Estimates for ideal, clean interfaces

| compound | method | remark | W<sub>sep</sub> [J m-2] |
|---|---|---|---|
| P4/mmm BaNb4O6(100) on Fd-3m C(100) | estimated r2SCAN+rVV10 | this method failed a lab check: work of separation | 4.6 |
| Cmmm Nb5B6(010) on P6222 CrSi2(10-10) | estimated r2SCAN+rVV10 | this method failed a lab check: work of separation | 4.66 |
| Fd-3m LaRu<sub>2</sub> (111)/P6<sub>3</sub>/mmc cobalt (0001) | estimated r2SCAN+rVV10 | - | 2.96 |
| Fm-3m aluminum (110)/R-3m barium orthovanadate (01-12) | estimated r2SCAN+rVV10 | this method failed a lab check: work of separation | 0.91 |
| Pd(001) on SiC(11−20) (4H structure) | estimated r2SCAN+rVV10 | this method failed its lab check | 3.55 |
| Im-3m sodium (110)/Ia-3 lutetium oxide (110) | estimated r2SCAN+rVV10 | this method failed a lab check: work of separation | 0.7 |
| Fm-3m gold (110)/P6/mmm yttrium diboride (11-20) | estimated r2SCAN+rVV10 | - | 3.06 |
| Cmc2<sub>1</sub> tungsten diphosphide (010)/Cmmm Ta<sub>5</sub>B<sub>6</sub> (010) | estimated r2SCAN+rVV10 | - | 2.82 |
| scandium (0001)/C-terminated tungsten carbide (0001) | estimated r2SCAN+rVV10 | this method has passed no lab check, and failed one on pairs that react | 7.85 |
| P-6m2 zirconium monotelluride (10-10)/Fd-3m LaPt<sub>2</sub> (110) | estimated r2SCAN+rVV10 | - | 1.35 |
| I4/mcm CuAl2(110) on I4/mcm Ta2B(001) | estimated r2SCAN+rVV10 | - | 3.53 |
| Pm-3m barium zirconate (100)/Pm-3m Mg<sub>3</sub>NF<sub>3</sub> (100) | estimated r2SCAN+rVV10 | - | 2.68 |
| Im-3m tungsten (100)/I4/mcm diiron boride (001) | estimated r2SCAN+rVV10 | - | 5.57 |
| P4/mmm TiAl(110) on Fd-3m YNi2(100) | estimated r2SCAN+rVV10 | - | 3.19 |
| C2/m manganese phosphorus trisulfide (001)/6H silicon carbide (0001)B | estimated r2SCAN+rVV10 | - | 0.84 |
| P63/mmc MnAs(10-10) on Fm-3m PbF2(111) | estimated r2SCAN+rVV10 | this method failed a lab check: work of separation | 0.63 |